Estimated by a model fitted to DFT

Im-3m Mo(100) on F-43m BeTe(110)
functional: ML-r²SCAN+rVV10
remark: this method failed a lab check: work of separation
work of separation: 2.28 J/m²

face-centered cubic Pd(111)/tetragonal Nb$_{5}$Te$_{4}$(110)
functional: ML-r²SCAN+rVV10
work of separation: 2.49 J/m²

Ag(001) on a scheelite-type SrMoO$_{4}$(001) substrate
functional: ML-r²SCAN+rVV10
remark: this method failed a lab check: a work of adhesion's change between two substrates
work of separation: 0.55 J/m²

F-43m LiAlGe(110) on P63mc InN(11-20)
functional: ML-r²SCAN+rVV10
work of separation: 1.62 J/m²

hexagonal Ti(0001)/cubic NaBr(110)
functional: ML-r²SCAN+rVV10
remark: this method failed a lab check: work of separation
work of separation: 0.79 J/m²

R-3c NdAlO3(0001) on Pnma BaCO3(100)
functional: ML-r²SCAN+rVV10
work of separation: 1.08 J/m²

P4/mmm FeNi(101) on Fd-3m Si(111)
functional: ML-r²SCAN+rVV10
remark: this method failed a lab check: work of separation
work of separation: 3.26 J/m²

tetragonal Ir$_{3}$Si(101)/α-V$_{3}$S(101)
functional: ML-r²SCAN+rVV10
work of separation: 4.51 J/m²